# A fitted model's guesses (not simulated directly)

Sr-Si-Al-O glass (cation ratio Sr:Si:Al = 50:40:10) by an ML model of a learned potential => density 3.60 g/cm³
amorphous Ga80Mg20 oxide by an ML model of a learned potential => density 4.04 g/cm³
germanium-arsenic-sulfur glass (33 at.% Ge, 28 at.% As and 39 at.% S) by an ML model of a learned potential => density 3.72 g/cm³
germanium-selenium glass (42 at.% Ge and 58 at.% Se) by an ML model of a learned potential => density 4.47 g/cm³
Si31.8Sc3Al3O41N21.1 glass by an ML model of a learned potential => density 2.68 g/cm³
Si17.8Al15.1Sr5.8O56.5N4.9 glass by an ML model of a learned potential => density 2.89 g/cm³
amorphous Al57Mg34Si9 oxide by an ML model of a learned potential => density 2.82 g/cm³
Si21.1La19.5O35.7N23.8 glass by an ML model of a learned potential => density 4.82 g/cm³